{"compound": "RbZn2VMoO8", "space_group": "P-1", "system": "Al on Zn's site", "method": "ML-DD-RSH-CAM", "remark": "further charges may be stable", "(+/0) level relative to the valence band maximum [eV]": 4.8}
{"compound": "Y3VO6 (yttrium vanadium oxide)", "space_group": "P422, #89", "system": "Y self-interstitial", "method": "ML-HSE06 hybrid DFT", "remark": "further charges may be stable", "(+/0) level relative to the valence band maximum [eV]": 2.5}
{"compound": "strontium metatantalate", "space_group": "Ibam, #72", "system": "substitutional F impurity at the O site", "method": "ML-r²SCAN with HSE06 band edges", "remark": "further charges may be stable", "(+/0) level relative to the valence band maximum [eV]": 4.3}
{"compound": "K2NaAlAs2 (potassium sodium aluminum arsenide)", "space_group": "Ibam, #72", "system": "As self-interstitial", "method": "ML-r²SCAN+rVV10 with HSE06 band edges", "remark": "further charges may be stable", "(+/0) level relative to the valence band maximum [eV]": 0.6}
{"compound": "Mg2In2O5 (magnesium indium oxide)", "space_group": "C2/m, #12", "system": "In self-interstitial", "method": "ML-r²SCAN with HSE06 band edges", "remark": "further charges may be stable", "(+/0) level relative to the valence band maximum [eV]": 3.5}
{"compound": "LaSiBO5 stillwellite", "space_group": "P31, #144", "system": "substitutional N impurity at the O site", "method": "ML-DD-RSH-CAM", "remark": "further charges may be stable", "(+/0) level relative to the valence band maximum [eV]": 1.7}
{"compound": "C14H18", "space_group": "P21/c, #14", "system": "substitutional Sm impurity at the H site", "method": "ML-r²SCAN with HSE06 band edges", "remark": "further charges may be stable; 4f levels left out", "(+/0) level relative to the valence band maximum [eV]": 2.5}
{"compound": "CdSbP", "space_group": "C2, #5", "system": "interstitial H", "method": "ML-DD-RSH-CAM", "remark": "further charges may be stable", "(+/0) level relative to the valence band maximum [eV]": 0.7}
{"compound": "SrIn4HgTe4S4", "space_group": "Fddd, #70", "system": "In-on-S antisite", "method": "ML-HSE06 hybrid DFT", "remark": "further charges may be stable", "(+/0) level relative to the valence band maximum [eV]": 1.3}
{"compound": "stannite Ag2CdSnSe4", "system": "substitutional Ce impurity at the Cd site", "method": "ML-HSE06 hybrid DFT", "remark": "further charges may be stable", "(+/0) level relative to the valence band maximum [eV]": 0.6}
{"compound": "LiBe4P3 (lithium beryllium phosphide)", "space_group": "I4mm, #107", "system": "Li-on-Be antisite", "method": "ML-r²SCAN with HSE06 band edges", "remark": "further charges may be stable", "(+/0) level relative to the valence band maximum [eV]": 0.0}
{"compound": "Ca3GeO", "space_group": "Imma", "system": "O on Ge's site", "method": "ML-HSE06 hybrid DFT", "remark": "further charges may be stable", "(+/0) level relative to the valence band maximum [eV]": 0.3}
{"compound": "YP5O14", "space_group": "C2/c", "system": "interstitial O", "method": "ML-HSE06 hybrid DFT", "remark": "further charges may be stable", "(+/0) level relative to the valence band maximum [eV]": 1.9}
{"compound": "Be2Ge2N3P", "space_group": "C2, #5", "system": "substitutional O impurity at the P site", "method": "ML-HSE06 hybrid DFT", "remark": "further charges may be stable", "(+/0) level relative to the valence band maximum [eV]": 1.3}
{"compound": "A-site-ordered spinel CuInCr4S8", "system": "In-on-Cu antisite", "method": "ML-r²SCAN+rVV10 with HSE06 band edges", "remark": "further charges may be stable", "(+/0) level relative to the valence band maximum [eV]": 1.5}
{"compound": "Sr11InP9 (strontium indium phosphide)", "space_group": "Iba2, #45", "system": "P self-interstitial", "method": "ML-r²SCAN+rVV10 with HSE06 band edges", "remark": "further charges may be stable", "(+/0) level relative to the valence band maximum [eV]": 0.6}
{"compound": "silica", "space_group": "I-42d, #122", "system": "Si-on-O antisite", "method": "ML-r²SCAN with HSE06 band edges", "remark": "further charges may be stable", "(+/0) level relative to the valence band maximum [eV]": 3.1}
{"compound": "Ag2Al2Te3S", "space_group": "C2, #5", "system": "substitutional Cr impurity at the Al site", "method": "ML-r²SCAN+rVV10 with HSE06 band edges", "remark": "further charges may be stable", "(+/0) level relative to the valence band maximum [eV]": 0.3}
{"compound": "Ca4GeN4", "space_group": "P21/c, #14", "system": "Ge-on-N antisite", "method": "ML-r²SCAN with HSE06 band edges", "remark": "further charges may be stable", "(+/0) level relative to the valence band maximum [eV]": 1.2}
{"compound": "C7H5BrO2", "space_group": "P21/c, #14", "system": "C self-interstitial", "method": "ML-r²SCAN with HSE06 band edges", "remark": "further charges may be stable", "(+/0) level relative to the valence band maximum [eV]": 1.2}
{"compound": "ordered Mg0.5Cd0.5Se", "space_group": "P-4m2, #115", "system": "Cd self-interstitial", "method": "ML-r²SCAN+rVV10 with HSE06 band edges", "remark": "further charges may be stable", "(+/0) level relative to the valence band maximum [eV]": 2.3}
{"compound": "Sc2(CO2)O2", "space_group": "P-3m1", "system": "interstitial O", "method": "ML-DD-RSH-CAM", "remark": "further charges may be stable", "(+/0) level relative to the valence band maximum [eV]": 1.7}
{"compound": "PtS2", "space_group": "R-3m", "system": "F on S's site", "method": "ML-DD-RSH-CAM", "remark": "further charges may be stable", "(+/0) level relative to the valence band maximum [eV]": 1.0}
{"compound": "Sr4MgTe7O19", "space_group": "P4122, #91", "system": "substitutional N impurity at the O site", "method": "ML-r²SCAN with HSE06 band edges", "remark": "further charges may be stable", "(+/0) level relative to the valence band maximum [eV]": 1.0}